Note: every value here is a machine-learned estimate of the named method's result; none was calculated or measured. Some random noise has been added.

The interstitial trapping energy obtained with ML-estimated HSE06 for an interstitial Ni atom held at a vacant site bordered by two S in substitutional positions in silicon (remark: all defects neutral) is 2.3 eV.
At the ML-estimated HSE06 level, the binding energy (cost of moving the two defects far apart, all species neutral) for the nearest-neighbour configuration of a single Ge vacancy and Ag on the Ge sublattice in SiGe is about 1.6 eV.
With exchange and correlation described by ML-estimated HSE06, the binding energy (neutral pair relative to its separate neutral parts, positive if bound) for a defect pair in bulk 2H-WS2 with the Fe interstitial next to the Ca-on-W substitution is about 1.2 eV.
In this work, the bulk-to-interface segregation energy for B occupying one Ge site at the boundary between Ge(001) and a film of amorphous Ti0.8Zr0.2O2 (remark: an idealized interface; a learned potential made the glass) at the ML-estimated r2SCAN level is about -1.7 eV.
The predicted interfacial work of separation (both surfaces relaxed, impurity retained by the one that binds it more strongly) for the Nb(110)-on-Ta-ended TaN(0001) (tungsten carbide structure) interface carrying an amount of Al equivalent to 0.23 ML (remark: this method has passed no lab check, and failed one on pairs that react), using ML-estimated r2SCAN+rVV10, is 3.8 J/m².
For reference, the ML-estimated r2SCAN segregation energy (dopant energy at the best interface site minus that inside the semiconductor) for the Sn-on-Si substitution in the interfacial region of Pd3B/Si(001) (remark: an idealized interface) is -0.3 eV.
According to ML-estimated r2SCAN, the segregation energy for Zn substituting for Si at an interface site in the HfNi2Si2/Si(111) stack (remark: an idealized interface) equals about -1.22 eV.
The ML-estimated HSE06 prediction for the trapping energy (energy released when the neutral cluster binds one more neutral interstitial) of interstitial Ti attached to the dopant-decorated vacancy Zn3V in Ge (Fd-3m) is 2.0 eV.
Applied to Tl(0001) on W2C(101) (ζ-Fe2N structure) with 1.3e15 B atoms per square centimetre between them (remark: this method has passed no lab check, and failed one on pairs that react), ML-estimated r2SCAN+rVV10 gives the relaxed separation work as 1.0 J/m².
For the work of separation for rutile-type SnO2(110) covered first with 0.70 ML of C and then with Pd(111) (remark: not checked against measurements), the ML-estimated r2SCAN value is 1.4 J/m2.
Method: ML-estimated r2SCAN+rVV10; property: relaxed work of separation (cost per unit area of detaching the film, with the impurity on the more favourable face); structure: the Cr(110)/MgO(001) (rock salt structure) junction incorporating O at 8.8 atoms per nm² (remark: this method failed a lab check: a work of adhesion's change between two substrates); value: 0.82 J/m².
For the W_i defect in the first coordination shell of O at a site normally held by P in zinc-blende InP, ML-estimated HSE06 gives the neutral-state binding energy as about 1.17 eV.
When Cd on the Ga sublattice paired with substitutional La on the In site at nearest-neighbour distance in crystalline InGaZnO4, with Ga and Zn ordered in rows is treated with ML-estimated HSE06, the neutral binding energy (referenced to the two isolated neutral defects, positive if pairing is favoured) is 0.2 eV.
